| Compound | Symmetry | System | Theory | Remark | Result |
|---|---|---|---|---|---|
| Ba₃YZn₂₀Au₂₈ | Imm2 | - | ML-r2SCAN | - | ħω_p 4.2 eV |
| HgZn3 | P63/mmc | (100) surface | ML-r2SCAN+rVV10 | - | specific surface energy 0.7 J/m^2 |
| Pd₂₀Sn₁₃ | P31m | - | ML-r2SCAN | - | B0 129 GPa |
| rhombohedral YI₃ (0001)/ζ-Fe2N-type V₂C (010) stack | - | - | ML-r2SCAN+rVV10 | this method failed a lab check | work of separation 0.8 J/m^2 |
| Zn0.9375Mg0.0625Se/Al0.1875Ga0.8125As0.5P0.375Sb0.125 on Ge(110) | - | - | ML-HSE06 + spin-orbit coupling | this method failed a lab check | CBO (Al₀.₁₈₇₅Ga₀.₈₁₂₅As₀.₅P₀.₃₇₅Sb₀.₁₂₅ relative to Zn₀.₉₃₇₅Mg₀.₀₆₂₅Se) 0.2 eV |
| In₀.₁₈₇₅Ga₀.₈₁₂₅As₀.₁₂₅Sb₀.₈₇₅/InₓAl₁₋ₓAs (x = 0.3125) interface on In₀.₃₁₂₅Al₀.₆₈₇₅As(001) | - | - | ML-HSE06 + spin-orbit coupling | this method failed a lab check | CBO (In₀.₃₁₂₅Al₀.₆₈₇₅As relative to In₀.₁₈₇₅Ga₀.₈₁₂₅As₀.₁₂₅Sb₀.₈₇₅) 0.1 eV |
| In₀.₂₅Al₀.₄₃₇₅Ga₀.₃₁₂₅As/In₀.₁₈₇₅Al₀.₈₁₂₅P₀.₂₅Sb₀.₇₅ interface on In₀.₅Al₀.₅As(001) | - | - | ML-HSE06 + spin-orbit coupling | this method failed a lab check | VBO (In₀.₂₅Al₀.₄₃₇₅Ga₀.₃₁₂₅As relative to In₀.₁₈₇₅Al₀.₈₁₂₅P₀.₂₅Sb₀.₇₅) -0.5 eV |
| Li3Mg2Zn2Ag3Sb2O12 | C2/m | - | ML-r2SCAN | - | G 49 GPa |